Approximate values from a learned model for possibly hypothetical materials (not first-principles results):

Calculations on amorphous Si22.8La15.6Ti1.6O36N24 with ML-DFT-r2SCAN (remark: a learned potential made the glass) yield an energy of formation of -2.49 eV atom⁻¹.

Calculations on amorphous Sc34Al6O60 with ML-r2SCAN with HSE06's shift (remark: a learned potential made the glass; this method failed a lab check) yield an estimated Tauc gap of 5.48 eV.

With ML-DFT-r2SCAN, we obtain for Co6YAs4 [P6/mmm, no. 191] a bulk modulus K of 162 GPa.

With ML-r2SCAN+U, we obtain for VIn2Br6 [P2_1/c, no. 14] an effective mass of electrons of 2.45 m0.

Calculations on Ir(111) on KTaO3(110) (cubic perovskite structure) with ML-r2SCAN+rVV10 with HSE06 band edges yield an Ec − EF at the interface of 0.14 eV.

With ML-HSE06+SOC, we obtain for the interface of In0.3125Ga0.6875P with In0.375Al0.1875Ga0.4375As0.6875P0.3125, coherently strained to (001)-oriented GaAs (remark: this method failed a lab check) a ΔEv (first layer relative to the second layer) of -0.28 eV.

Calculations on Zr4Sc4Ga3Ge2O3 [Pmma] with ML-DFT-HSE06 yield an estimated E_gap of 0.00 eV.

Calculations on Au14Rh3Pt2Zr3 [I4/mmm, no. 139] with ML-r2SCAN, quasi-harmonic to first order yield an αV/3 at 300 K (r2SCAN) of 11.9 10⁻⁶/K.

With ML-DFT-HSE06, we obtain for a F_{i} center in TlK6F12 [R-3, no. 148] (remark: further charges may be stable) a (0/-1) defect level above the top of the valence band of 2.02 eV.

Calculations on the hexagonal CdS(11-20)/half-Heusler YPtSb(110) heterojunction with ML-r2SCAN+rVV10 with HSE06 band edges yield a ΔEv (film relative to the substrate) of -2.14 eV.

Calculations on a silver chloride(10-12) slab [P-3m1, no. 164] with ML-r2SCAN+D4 yield a specific surface energy of 0.23 J m-2.

With ML-DFT-r2SCAN, we obtain for the amorphous HfO2–LaW interface, with 2 O/nm² at the interface (remark: a learned potential made the glass; this method failed a lab check) a gate electrode EWF of 3.29 eV.

Calculations on a-SiO2–Ta2O5–Sc2O3 (87 mol% SiO2, 9.6 mol% Ta2O5, 3.4 mol% Sc2O3) with an ML model of a learned potential yield a mass density of 3.08 g/cc.

Calculations on amorphous B38.1Si1.6O60.3 with ML-r2SCAN with HSE06's shift (remark: a learned potential made the glass; this method failed a lab check) yield an estimated Tauc gap of 8.03 eV.

With ML-DFT-r2SCAN, we obtain for amorphous zirconium-nickel-iridium-boron (58 at.% Zr, 15 at.% Ni, 8 at.% Ir and 19 at.% B) (remark: a learned potential made the glass) a mass density of 7.64 g/cc.

With ML-r2SCAN with HSE06 band edges, we obtain for an As_{O} center in Mg3BO3As [P6_3/mmc, no. 194] (remark: further charges may be stable) a (0/-1) defect level above the top of the valence band of 1.53 eV.

Calculations on amorphous Hf21.7Ti8.9Ta2.3O67.1 with ML-r2SCAN with HSE06's shift (remark: a learned potential made the glass; this method failed a lab check) yield an estimated Tauc gap of 4.32 eV.

With ML-DFT-r2SCAN, we obtain for the Ga–Ag antisite pair in Ag3Ga3NbMg [R3m, no. 160] (charge: 0) a close anti-site pair energy of 0.13 eV.

Calculations on Al2GaAg8 [P2_1/m, no. 11] with ML-DFT-r2SCAN yield a shear modulus G of 27.9 GPa.

Calculations on TaScZrMgN [P4/mmm, no. 123] with ML-DFT-r2SCAN yield a ΔHf of -0.75 eV atom⁻¹.

Calculations on a Ti3Zn2O8(31-1) slab [C2/m, no. 12] (from the bulk band edges) with ML-DFT-HSE06 yield an ionization energy of 8.14 eV.

Calculations on LiNO2·H2O [P2_1/c, no. 14] with ML-r2SCAN+rVV10 yield a ΔHf of -1.02 eV atom⁻¹.

With an ML model of a dielectric-dependent hybrid+SOC, we obtain for BaSnO3/KNbO3 on SrSnO3(001) (remark: this method failed a lab check) a ΔEc (second layer relative to the first layer) of -0.03 eV.

With ML-DFT-r2SCAN, we obtain for C24I15Br5O2 [Aea2, no. 41] a direction-averaged coefficient of linear thermal expansion (CLTE) at 300 K of 19.0 10⁻⁶/K.